Machine-learning estimates, not calculations

ML-predicted r2SCAN+rVV10 predicts that the Rh(001)/NaTaO3(120) interface (remark: this method failed a lab check: a work of adhesion's change between two substrates) has a work of separation (WoS) of 1.3 J/m².
ML-predicted r2SCAN+rVV10 predicts that Fm-3m ZrN(100) on Pm-3n V3Sn(100) has a work of interfacial separation of 3 J/m².
ML-predicted r2SCAN+rVV10 gives Pt2Si3(0001) [P6_3/mmc] covered by SrTl(100) [Pm-3m] a work of interfacial separation of 2.08 J/m².
ML-predicted r2SCAN+rVV10 gives Pnma PdSi(011) on P2/c ZnWO4(110) (remark: this method failed a lab check: work of separation) a work of interfacial separation of 1.99 J/m².
ML-predicted r2SCAN+rVV10 gives Pm-3m LaPb3(110) on R-3m PtCoO2(0001) a work of interfacial separation of 3.63 J/m².
ML-predicted r2SCAN+rVV10 predicts that the Ta(110)/Al-ended Ta2AlC(0001) interface (remark: this method has passed no lab check, and failed one on pairs that react) has a work of separation (WoS) of 4.39 J/m².
ML-predicted r2SCAN+rVV10 gives K3AuO(110) [Pm-3m] covered by Cs2TeCl6(110) [Fm-3m] a work of interfacial separation of 0.3 J/m².
ML-predicted r2SCAN+rVV10 gives P6/mmm YCo5(11-21) on Pm-3m MgAu(110) a work of interfacial separation of 2.61 J/m².